LaBi(100) on TeO$_{2}$(101)
functional: ML-r2SCAN+rVV10
remark: this method failed a lab check
work per unit area to separate the interface into two free surfaces: 1.08 J m-2

C2/m NbSb2(10-1) on P63/mmc Mg(0001)
functional: ML-r2SCAN+rVV10
remark: this method failed a lab check
work per unit area to separate the interface into two free surfaces: 1.14 J m-2